{"compound": "Zr5VZnNi4Sb14", "space_group": "Amm2", "system": "(001) surface", "method": "ML-RPBE", "adsorption energy of OH by RPBE [eV]": -0.22}
{"compound": "PbTe2O6", "space_group": "C2/m, monoclinic", "system": "(10-1)-oriented surface", "method": "an ML model of the study of adsorption in HSE06+D4 (starting from r2SCAN's structures)", "adsorption energy of OH by HSE06+D4 [eV]": 2.15}
{"compound": "Sn3Ga4", "space_group": "P4/mmm, tetragonal", "system": "(001)-oriented surface", "method": "ML-RPBE", "adsorption energy of CO by RPBE [eV]": 0.00}
{"compound": "LiAu6Pt", "space_group": "Fm-3m, cubic", "system": "(111)-oriented surface", "method": "ML-RPBE", "adsorption energy of H by RPBE [eV]": -0.09}
{"compound": "SrGaPO", "space_group": "P63mc, hexagonal", "system": "(10-10)-oriented surface", "method": "an ML model of the study of adsorption in HSE06+D4 (starting from r2SCAN's structures)", "adsorption energy of OH by HSE06+D4 [eV]": -0.13}
{"compound": "LaZr6In2", "space_group": "P4/mmm, tetragonal", "system": "(112)-oriented surface", "method": "ML-RPBE", "adsorption energy of H by RPBE [eV]": -1.04}
{"compound": "Ti3Ru3AsP2", "space_group": "Cm, monoclinic", "system": "(001)-oriented surface", "method": "ML-RPBE", "adsorption energy of CO by RPBE [eV]": -1.69}
{"compound": "Ba2GaSn4", "space_group": "P21/m", "system": "(001) surface", "method": "ML-DFT-r2SCAN", "adsorption energy of H by r2SCAN [eV]": -0.03}
{"compound": "SrTi8Al4", "space_group": "I4/mmm, tetragonal", "system": "(100)-oriented surface", "method": "ML-RPBE", "adsorption energy of H by RPBE [eV]": -1.01}
{"compound": "Nb3PC", "space_group": "Cmcm", "system": "(130) surface", "method": "an ML model of the study of adsorption in HSE06 (starting from r2SCAN's structures)", "adsorption energy of H by HSE06 [eV]": -1.02}
{"compound": "MgTiGe3O9", "space_group": "R-3, rhombohedral", "system": "(10-11)-oriented surface", "method": "ML-RPBE", "adsorption energy of C by RPBE [eV]": 4.40}
{"compound": "MnB", "space_group": "Cmcm", "system": "(010) surface", "method": "ML-RPBE", "adsorption energy of OH by RPBE [eV]": -0.17}
{"compound": "HfB16Ir12Rh4IBr6", "space_group": "P3m1, trigonal", "system": "(11-20)-oriented surface", "method": "an ML model of the study of adsorption in HSE06+D4 (starting from r2SCAN's structures)", "adsorption energy of H by HSE06+D4 [eV]": -0.78}
{"compound": "SrSi3", "space_group": "Pm-3m, cubic", "system": "(111)-oriented surface", "method": "ML-RPBE", "adsorption energy of H by RPBE [eV]": -0.18}
{"compound": "Ba8Pt5", "space_group": "R-3m", "system": "(02-21) surface", "method": "ML-RPBE", "adsorption energy of H by RPBE [eV]": -0.35}
{"compound": "Zn2As2O7", "space_group": "C2/m", "system": "(110) surface", "method": "an ML model of the study of adsorption in HSE06+D4 (starting from r2SCAN's structures)", "adsorption energy of CO by HSE06+D4 [eV]": -0.43}
{"compound": "VAgSb", "space_group": "P4/nmm, tetragonal", "system": "(112)-oriented surface", "method": "an ML model of the study of adsorption in HSE06+D4 (starting from r2SCAN's structures)", "adsorption energy of H by HSE06+D4 [eV]": -0.59}
{"compound": "CoSnSi2", "space_group": "P4/mbm, tetragonal", "system": "(301)-oriented surface", "method": "an ML model of the study of adsorption in HSE06+D4 (starting from r2SCAN's structures)", "adsorption energy of CO by HSE06+D4 [eV]": -1.28}
{"compound": "Rh3SbTe2", "space_group": "Cmcm, orthorhombic", "system": "(010)-oriented surface", "method": "an ML model of the study of adsorption in HSE06+D4 (starting from r2SCAN's structures)", "adsorption energy of H by HSE06+D4 [eV]": -0.43}
{"compound": "TiZn3Al2", "space_group": "P4/mmm, tetragonal", "system": "(101)-oriented surface", "method": "an ML model of the study of adsorption in HSE06+D4 (starting from r2SCAN's structures)", "adsorption energy of H by HSE06+D4 [eV]": -0.60}
{"compound": "Co3P", "space_group": "I-43d, cubic", "system": "(110)-oriented surface", "method": "ML-RPBE", "adsorption energy of C by RPBE [eV]": 2.01}
{"compound": "Sc32C31", "space_group": "Pm-3m", "system": "(100) surface", "method": "an ML model of the study of adsorption in HSE06+D4 (starting from r2SCAN's structures)", "adsorption energy of HCOO by HSE06+D4 [eV]": -3.64}
{"compound": "Li2MnZnGa2Au2", "space_group": "F-43m, cubic", "system": "(111)-oriented surface", "method": "ML-DFT-r2SCAN", "adsorption energy of H by r2SCAN [eV]": -0.06}
{"compound": "TiTa3", "space_group": "Fm-3m, cubic", "system": "(110)-oriented surface", "method": "an ML model of the study of adsorption in HSE06+D4 (starting from r2SCAN's structures)", "adsorption energy of H by HSE06+D4 [eV]": -1.29}